Machine-learning estimates, not calculations

CaMg2N2 (0001) deposited on HgF2 (111) by estimated r2SCAN+rVV10 → work of separation W_sep 2.26 J/m2
LaZn5 (0001) deposited on LaNi2 (111) by estimated r2SCAN+rVV10 → work of separation W_sep 3.07 J/m2
Ca (001)/ζ-Fe2N-structured Mo2C (101) by estimated r2SCAN+rVV10 (remark: this method has passed no lab check, and failed one on pairs that react) → work of separation W_sep 2.28 J/m2
VN (100) deposited on LaRh2 (100) by estimated r2SCAN+rVV10 → work of separation W_sep 2.38 J/m2
PdSb2 (100) deposited on Ca4As2O (001) by estimated r2SCAN+rVV10 (remark: this method failed a lab check: work of separation) → work of separation W_sep 1.05 J/m2
TaP (001) deposited on hexagonal MoS2 (0001) by estimated r2SCAN+rVV10 (remark: this method failed a lab check: work of separation) → work of separation W_sep 2.2 J/m2
HfH2 (101) deposited on Ag2BaSnSe4 (010) by estimated r2SCAN+rVV10 (remark: this method failed a lab check: work of separation) → work of separation W_sep 1.28 J/m2
PtSi (100) deposited on TaN (11-20) [P-62m] by estimated r2SCAN+rVV10 → work of separation W_sep 1.98 J/m2
R-3m NaLuS2(10-14) on P-4m2 InGaP2(112) [zincblende (110)] by estimated r2SCAN+rVV10 → work of separation W_sep 0.64 J/m2
Cu (111)/fluorite-structured SrF2 (111) by estimated r2SCAN+rVV10 (remark: this method failed a lab check: a work of adhesion's change between two substrates) → work of separation W_sep 0.45 J/m2
V5Si3 (101) deposited on Nb (110) by estimated r2SCAN+rVV10 → work of separation W_sep 4.4 J/m2
HfB2 (11-20) deposited on ZrB2 (10-11) by estimated r2SCAN+rVV10 → work of separation W_sep 4.09 J/m2
SrPd2 (110) deposited on TiC (100) by estimated r2SCAN+rVV10 → work of separation W_sep 2.21 J/m2
Pd3Sn (100) deposited on LaMg2 (100) by estimated r2SCAN+rVV10 → work of separation W_sep 3.36 J/m2
P-62m CaAgAs(0001) on P-3m1 SrZn2P2(0001) by estimated r2SCAN+rVV10 → work of separation W_sep 0.79 J/m2
RhSi (110) deposited on CuInO2 (01-12) by estimated r2SCAN+rVV10 (remark: this method failed a lab check: work of separation) → work of separation W_sep 1.46 J/m2
LiI (110) deposited on cubic GeTe (110) by estimated r2SCAN+rVV10 → work of separation W_sep 0.5 J/m2
I4/mmm HfH2(112) on I4/mmm Pt2Si(101) by estimated r2SCAN+rVV10 → work of separation W_sep 2.71 J/m2
TmIn3 (100) deposited on CaBr2 (010) by estimated r2SCAN+rVV10 (remark: this method failed a lab check: work of separation) → work of separation W_sep 0.46 J/m2
Hf5Te4 (100) deposited on RuAl (111) by estimated r2SCAN+rVV10 → work of separation W_sep 3.47 J/m2
HfN (100) deposited on HgCdTe2 (001) [zincblende (100)] by estimated r2SCAN+rVV10 (remark: this method failed a lab check: work of separation) → work of separation W_sep 1.3 J/m2
CoAl(110) on WO2(111) (tugarinovite structure) by estimated r2SCAN+rVV10 (remark: this method has passed no lab check, and failed one on pairs that react) → work of separation W_sep 2.12 J/m2
CuS2 (100) deposited on Fe3O4 (100) by estimated r2SCAN+rVV10 → work of separation W_sep 1.69 J/m2
Ag2F (10-10) deposited on Ba3P4 (110) by estimated r2SCAN+rVV10 (remark: this method failed a lab check: work of separation) → work of separation W_sep 1.7 J/m2
Fdd2 Y3Ge5(001) on Fdd2 Sr3P4(100) by estimated r2SCAN+rVV10 (remark: this method failed a lab check: work of separation) → work of separation W_sep 1.71 J/m2
BaWO4 (101) deposited on KrF2 (101) by estimated r2SCAN+rVV10 → work of separation W_sep 0.25 J/m2
cubic GeTe (100) deposited on SiC (100) [F-43m] by estimated r2SCAN+rVV10 → work of separation W_sep 3.98 J/m2
Sb (0001) deposited on TmMg (110) by estimated r2SCAN+rVV10 → work of separation W_sep 1.53 J/m2
P4/mmm CuAu(101) on P21/c Pt5Se4(001) by estimated r2SCAN+rVV10 → work of separation W_sep 1.57 J/m2
MoSi2 (110) deposited on WN (0001) by estimated r2SCAN+rVV10 → work of separation W_sep 5.25 J/m2
Na (110) deposited on cubic LaAlO3 (110) by estimated r2SCAN+rVV10 (remark: this method failed a lab check: work of separation) → work of separation W_sep 0.73 J/m2
CoGe (100) deposited on InF3 (10-14) by estimated r2SCAN+rVV10 (remark: this method failed a lab check: work of separation) → work of separation W_sep 1.15 J/m2